Estimated by a model fitted to DFT

With estimated r²SCAN+rVV10, we obtain for Fm-3m TbTe(100) on Im-3m Cr(111) a work of separation per unit area of 1.8 J/m^2.
Calculations on Cmcm NbB (111) grown on P-6m2 MoP (10-10) with estimated r²SCAN+rVV10 yield a work of separation per unit area of 3.7 J/m^2.
Calculations on Fm-3m Pd (110) grown on P63mc CdS (11-20) with estimated r²SCAN+rVV10 (remark: this method failed a lab check: work of separation) yield a work of separation per unit area of 2 J/m^2.
With estimated r²SCAN+rVV10, we obtain for P-3m1 TiSe2(0001) on P63/mmc Ti2AlN(10-10) a work of separation per unit area of 1.1 J/m^2.
With estimated r²SCAN+rVV10, we obtain for Pm-3m MgPd (110) grown on Pm-3n V3Si (110) a work of separation per unit area of 3 J/m^2.
With estimated r²SCAN+rVV10, we obtain for Pm-3m CoGa (110) grown on Cmcm Hf3AlN (001) a work of separation per unit area of 3.4 J/m^2.
With estimated r²SCAN+rVV10, we obtain for Fm-3m HfB12 (111) grown on R-3 ZnTiO3 (0001) (remark: this method failed a lab check: work of separation) a work of separation per unit area of 1.4 J/m^2.
With estimated r²SCAN+rVV10, we obtain for R-3c Zr3O (0001) grown on Im-3m Ta (110) a work of separation per unit area of 4.6 J/m^2.
Calculations on I41/amd WB (001) grown on Pm-3m LuMg (100) with estimated r²SCAN+rVV10 yield a work of separation per unit area of 3.5 J/m^2.
With estimated r²SCAN+rVV10, we obtain for P63/mmc Co (0001) grown on R-3c CaCO3 (0001) (remark: this method failed a lab check: work of separation) a work of separation per unit area of 0.8 J/m^2.
With estimated r²SCAN+rVV10, we obtain for Pnnm Pd2B (110) grown on Pm-3n V3Sn (110) a work of separation per unit area of 4.3 J/m^2.
With estimated r²SCAN+rVV10, we obtain for C2/m NbAs2 (001) grown on Fm-3m CoSi2 (110) a work of separation per unit area of 3.2 J/m^2.
Calculations on P4132 Mo3Al2C (110) grown on Pm-3m KTaO3 (110) with estimated r²SCAN+rVV10 (remark: this method failed a lab check: work of separation) yield a work of separation per unit area of 1.8 J/m^2.
With estimated r²SCAN+rVV10, we obtain for Fm-3m Pd(100) on Cmcm Zr3AlN(010) a work of separation per unit area of 5.3 J/m^2.
With estimated r²SCAN+rVV10, we obtain for Fd-3m MgAl2O4 (100) grown on Fm-3m NaBr (110) a work of separation per unit area of 0.8 J/m^2.
With estimated r²SCAN+rVV10, we obtain for Pm-3m PrHg (111) grown on Pnma IrSi (101) a work of separation per unit area of 2.8 J/m^2.
With estimated r²SCAN+rVV10, we obtain for P6/mmm TaB2 (0001) grown on P63mc AlN (11-20) (remark: this method failed a lab check: work of separation) a work of separation per unit area of 2.7 J/m^2.
With estimated r²SCAN+rVV10, we obtain for Pm-3m PrHg (100) grown on I4/m Ba2CaWO6 (001) (remark: this method failed a lab check: work of separation) a work of separation per unit area of 1.9 J/m^2.
Calculations on Fe(110) on ReB2(10−10) (rhenium diboride structure) with estimated r²SCAN+rVV10 (remark: this method has passed no lab check, and failed one on pairs that react) yield an interface separation energy of 5 J/m^2.
With estimated r²SCAN+rVV10, we obtain for Pm-3m Ti3AlN (100) grown on Fddd TiSi2 (010) a work of separation per unit area of 2.8 J/m^2.
Calculations on Fm-3m Al (100) grown on Pnma Cd2GeAs4 (001) with estimated r²SCAN+rVV10 (remark: this method failed a lab check: work of separation) yield a work of separation per unit area of 0.9 J/m^2.
With estimated r²SCAN+rVV10, we obtain for Fm-3m HgPo(110) on Fd-3m C(111) (remark: this method failed a lab check: work of separation) a work of separation per unit area of 2.1 J/m^2.
With estimated r²SCAN+rVV10, we obtain for Pm-3m SrTl (111) grown on Fm-3m Ir (111) a work of separation per unit area of 2.9 J/m^2.
Calculations on Im-3m Fe (110) grown on Fm-3m HfN (100) with estimated r²SCAN+rVV10 yield a work of separation per unit area of 3.1 J/m^2.
With estimated r²SCAN+rVV10, we obtain for Fm-3m LiCl (100) grown on P4mm PbTiO3 (100) a work of separation per unit area of 0.6 J/m^2.
Calculations on P21/c MoO2(10-1) on Im-3m Ta(111) with estimated r²SCAN+rVV10 yield a work of separation per unit area of 3.4 J/m^2.
Calculations on Fm-3m ThP(100) on P63/mmc Cr2AlC(0001) with estimated r²SCAN+rVV10 yield a work of separation per unit area of 3.1 J/m^2.
With estimated r²SCAN+rVV10, we obtain for Im-3m W (110) grown on Fm-3m Co2MnSi (110) a work of separation per unit area of 5.2 J/m^2.
Calculations on Fm-3m NbC (100) grown on Fm-3m ZrB12 (111) with estimated r²SCAN+rVV10 yield a work of separation per unit area of 3 J/m^2.
With estimated r²SCAN+rVV10, we obtain for Fm-3m Rb2PbCl6 (111) grown on I-42d MgSiAs2 (100) a work of separation per unit area of 1.5 J/m^2.
Calculations on Pa-3 CuS2 (100) grown on P4/nmm PrOBr (001) with estimated r²SCAN+rVV10 (remark: this method failed a lab check: work of separation) yield a work of separation per unit area of 0.5 J/m^2.
Calculations on Pm-3m PdCu3 (100) grown on I-42m Zr3GeO8 (001) with estimated r²SCAN+rVV10 (remark: this method failed a lab check: work of separation) yield a work of separation per unit area of 1.4 J/m^2.